Surrogate-model predictions

Q: What does estimated HSE give for the complex formed by a nickel-for-hafnium substitution and a niobium-for-hafnium substitution in monoclinic HfO2?
A: The binding energy of the complex (energy released on pairing) for (Nb_{Hf}-Ni_{Hf})^{4-} from Nb_{Hf}^{-} + Ni_{Hf}^{3-} is -0.39 eV.